Throughout this document, values are a machine-learned model's estimates of what the named functional would produce, not calculations or measurements. Some random noise has been added.

With ML-estimated HSE06 hybrid DFT, the pair binding energy (neutral charge states, negative if unbound) for a single O adatom and O substituting for Se in adjacent positions in the single-layer MoSe$_{2}$ lattice is 0.10 eV.
If you need the binding energy (positive if they attract) (between neutral defects) for the Si-Co pair (Si_In–Coᵢ) in InP, ML-estimated HSE06 hybrid DFT gives about 0.30 eV.
The ML-estimated HSE06 hybrid DFT data give the binding energy (positive if they attract) (between neutral defects) for a Ba atom occupying a Zn lattice site complexed with a Sb atom occupying a Zn lattice site in zinc selenide as about 0.68 eV.
We report the ML-estimated HSE06 hybrid DFT complex binding energy for neutral defects (positive = bound) for Al on Cu's site next to interstitial Cl in Cu2O (Pn-3m) as 2.2 eV.
For a Bi_In-Sc_i pair in CuAu-type InGaAs2 (chemically ordered alloy), the ML-estimated HSE06 hybrid DFT binding energy (positive if they attract) (between neutral defects) is 0.6 eV.
Entry for the P-Ru pair (P_S–Ruᵢ) in 2H-molybdenum disulfide: ML-estimated HSE06 hybrid DFT binding energy (positive if they attract) (between neutral defects) = about 1.89 eV.
Based on ML-estimated HSE06 hybrid DFT, the binding energy of the complex for neutral pair from neutral constituents (positive means attraction) for a Ta–vacancy defect pair (TaY–VY) in cubic Y2O3 is estimated at 5.6 eV.
Within ML-estimated HSE06 hybrid DFT, the binding energy of the complex (energy cost of separating the pair) for neutral pair from neutral constituents for an In substitutional on Ti adjacent to a Hf substitutional on Ti in anatase TiO2 (I41/amd) comes to 0.26 eV.
When molybdenum in an interstitial position next to vanadium in an interstitial position in antiferrodistortive SrTiO3 is treated with ML-estimated HSE06 hybrid DFT, the Eb for neutral pair from neutral constituents (positive if bound) is about 2.60 eV.
Evaluating the pair binding energy (neutral defects, positive means attraction) for the Zr$_{i}$-C$_{O}$ complex in B4 OZn with ML-estimated HSE06 hybrid DFT gives 3.9 eV.
Based on ML-estimated HSE06 hybrid DFT, the binding energy (energy cost of separating the pair) for neutral pair from neutral constituents for Te on As's site next to interstitial vanadium in zinc-blende GaAs (F-43m) is estimated at 0.1 eV.
Note on a C_{S}-Bi_{Mo} pair in 2H-moly disulfide: binding energy of the complex (energy cost of separating the pair) for neutral defects with ML-estimated HSE06 hybrid DFT is 0.34 eV.
This section concerns B in an interstitial position neighboring a W substitutional on Al in theta-alumina, whose E<sub>b</sub> (positive if bound) for neutral pair from neutral constituents in ML-estimated HSE06 hybrid DFT is 2.7 eV.
If ML-estimated HSE06 hybrid DFT is used for Al on Ca's site next to Cr on Ca's site in CaF2 (Fm-3m), the resulting E$_{b}$ (neutral pair from neutral constituents, energy released on pairing) is 1.1 eV.
Turning to the complex formed by a Cr interstitial and a Mo interstitial in 3C-carborundum, the ML-estimated HSE06 hybrid DFT complex binding energy (neutral defects, isolated defects minus complex) amounts to 2.70 eV.
For the Taᵢ-Crᵢ complex in zinc-blende ZnSe (F4̄3m), the ML-estimated HSE06 hybrid DFT binding energy (neutral defects, positive = bound) is about 2.5 eV.
